Surrogate-model predictions

{"compound": "Fm-3m NdTe(100) on Pm-3n Cr3Si(100)", "method": "estimated r2SCAN+rVV10", "work of separation [J/m²]": 2.6}
{"compound": "C2/m Lu2Si2O7(010) on Pnma GdAlO3(001)", "method": "estimated r2SCAN+rVV10", "work of separation [J/m²]": 1.6}
{"compound": "P-3m1 Ti2O(01-11)/P-6m2 TaN(10-11) junction", "method": "estimated r2SCAN+rVV10", "work of separation [J/m²]": 3.7}
{"compound": "Pmmn Ag3Sn(001) on Im-3m Li(100)", "method": "estimated r2SCAN+rVV10", "work of separation [J/m²]": 1.7}
{"compound": "Ag(111) on Ta2Si(101) (CuAl2 structure)", "method": "estimated r2SCAN+rVV10", "remark": "this method has passed no lab check, and failed one on pairs that react", "work of separation [J/m²]": 2.5}
{"compound": "Cmcm CaTi2O4(010)/Pnma LaYO3(110) junction", "method": "estimated r2SCAN+rVV10", "remark": "this method failed a lab check: work of separation", "work of separation [J/m²]": 2.1}
{"compound": "Pm-3m ScAl3(111)/R-3m PtCoO2(0001) junction", "method": "estimated r2SCAN+rVV10", "work of separation [J/m²]": 6.8}
{"compound": "R-3c LaAlO3(10-14)/P31c Si3N4(10-10) junction", "method": "estimated r2SCAN+rVV10", "work of separation [J/m²]": 3}
{"compound": "Pnma SnS(100)/Cmcm La3TaO7(110) junction", "method": "estimated r2SCAN+rVV10", "work of separation [J/m²]": 0.8}
{"compound": "R32 Ni3Se2(01-12)/P42/mnm RuO2(101) junction", "method": "estimated r2SCAN+rVV10", "work of separation [J/m²]": 1}
{"compound": "P-62m TaN(10-11)/Fd-3m MgSc2S4(100) junction", "method": "estimated r2SCAN+rVV10", "remark": "this method failed a lab check: work of separation", "work of separation [J/m²]": 1.7}
{"compound": "Pnna BiTaO4(010) on R-3m RbNdS2(10-14)", "method": "estimated r2SCAN+rVV10", "work of separation [J/m²]": 0.5}
{"compound": "P63/mmc Ta4AlC3(0001)/Fd-3m LaPt2(110) junction", "method": "estimated r2SCAN+rVV10", "work of separation [J/m²]": 3.9}
{"compound": "Na(110) in contact with Ta-terminated Ta2AlC(0001)", "method": "estimated r2SCAN+rVV10", "remark": "this method has passed no lab check, and failed one on pairs that react", "work of separation [J/m²]": 1.5}
{"compound": "Ta(110) in contact with TaB(101)", "method": "estimated r2SCAN+rVV10", "remark": "this method has passed no lab check, and failed one on pairs that react", "work of separation [J/m²]": 4.8}
{"compound": "P6/mmm TaB2(10-12)/P-3m1 Ta2C(10-10) junction", "method": "estimated r2SCAN+rVV10", "work of separation [J/m²]": 5.6}